Estimated by a model fitted to DFT

crystal & functional & remark & work of separation [J/m²] \\
\hline
GaAs (111)B with a ZnSe (111)A overlayer & surrogate r2SCAN+rVV10 & - & 1.86 \\
YB12 (111) with a Tc (10-11) overlayer & surrogate r2SCAN+rVV10 & - & 6.13 \\
AlN (11-20) with a PtAs2 (110) overlayer & surrogate r2SCAN+rVV10 & - & 1.22 \\
Co2B (110) with a CrB (010) overlayer & surrogate r2SCAN+rVV10 & - & 5.55 \\
Rb2Se (110) with a BaSnO3 (110) overlayer & surrogate r2SCAN+rVV10 & - & 0.88 \\
GdTaO4 (010) with a Li (110) overlayer & surrogate r2SCAN+rVV10 & this method failed a lab check: work of separation & 1.45 \\
orthorhombic BiVO4 (010) with a CoPt (100) overlayer & surrogate r2SCAN+rVV10 & this method failed a lab check: work of separation & 1.3 \\
PtCoO2 (0001) with a HfMo2 (110) overlayer & surrogate r2SCAN+rVV10 & - & 6.83 \\
Pm-3m YbHg(110) on I4/mmm In(001) & surrogate r2SCAN+rVV10 & - & 1.6 \\
NdB3O6 (10-1) with a MgPd (110) overlayer & surrogate r2SCAN+rVV10 & this method failed a lab check: work of separation & 0.78 \\
Im-3m Nb(110) on R-3 MgPSe3(0001) & surrogate r2SCAN+rVV10 & this method failed a lab check: work of separation & 3.04 \\
Pnma SrNbO3(010) on Pm-3m SrTiO3(100) & surrogate r2SCAN+rVV10 & this method failed a lab check: work of separation & 3.31 \\